Predictions of a model fitted to DFT for materials that may not exist (not simulated directly):

[ML-r2SCAN] MnPdSb (F-43m, #216): bulk modulus = 103 GPa
[ML-r2SCAN+rVV10] C2/c Ta2O5(100) on P63/mmc Ru(0001) (remark: this method failed a lab check): work of separation = 1.9 J/m²
[ML-r2SCAN] SrLa2Cu7Ni7Ge2 (R3m, #160): plasma frequency = 3.1 eV
[ML-r2SCAN with HSE06 band edges] Sr2BiScO6 (R-3, #148), interstitial Sc (Sc_i) (remark: further charges may be stable): transition level above valence band (+1/0) = 3.2 eV